Estimated by a model fitted to DFT

surrogate r²SCAN+rVV10 run on LaZn5 (0001) deposited on AlTi4N3 (0001) finished: ideal work of separation = 3.88 J/m²
surrogate r²SCAN+rVV10 run on Hf3Te2 (001) deposited on B6O (01-12) (remark: this method failed a lab check: work of separation) finished: ideal work of separation = 0.93 J/m²
surrogate r²SCAN+rVV10 run on CuPd (110)/MgTiO3 (0001) (ilmenite type) interface (remark: this method failed a lab check: a work of adhesion's change between two substrates) finished: ideal work of separation = 0.99 J/m²
surrogate r²SCAN+rVV10 run on Pt (100) deposited on AgCuS (110) (remark: this method failed a lab check: work of separation) finished: ideal work of separation = 2.41 J/m²
surrogate r²SCAN+rVV10 run on MoP2 (010) deposited on Zr (10-11) finished: ideal work of separation = 3.84 J/m²
surrogate r²SCAN+rVV10 run on Nb (110) deposited on V3Si (110) finished: ideal work of separation = 4.77 J/m²
surrogate r²SCAN+rVV10 run on P4/mbm YB4(100) on Pnma PdSi(101) finished: ideal work of separation = 2.49 J/m²
surrogate r²SCAN+rVV10 run on Sn (100)/YSi (010) (CrB type) interface (remark: this method has passed no lab check, and failed one on pairs that react) finished: ideal work of separation = 1.75 J/m²
surrogate r²SCAN+rVV10 run on ScPd3 (100) deposited on WN (10-10) finished: ideal work of separation = 3.01 J/m²
surrogate r²SCAN+rVV10 run on Pm-3m NiAl(110) on P-1 Mg2V2O7(001) (remark: this method failed a lab check: work of separation) finished: ideal work of separation = 0.85 J/m²
surrogate r²SCAN+rVV10 run on Os (0001)/B-terminated VB2 (0001) (aluminium diboride type) interface (remark: this method has passed no lab check, and failed one on pairs that react) finished: ideal work of separation = 4.61 J/m²
surrogate r²SCAN+rVV10 run on Pm-3m Po(100) on I4/mmm Th2N2Te(103) (remark: this method failed a lab check: work of separation) finished: ideal work of separation = 0.59 J/m²